PdBe2 (Fd-3m), (310) surface
functional: ML-r2SCAN+rVV10
WF: 4.67 eV

LuRu₂MgB₂ (Cmmm), (110) surface plane
functional: ML-DFT-r2SCAN
WF: 3.59 eV

Sc2TiZnC (P4/mmm), (101) surface
functional: ML-DFT-r2SCAN
WF: 3.17 eV

La₆Zn₈Ag₂Rh (Pnma), (010) surface plane
functional: ML-DFT-r2SCAN
WF: 3.12 eV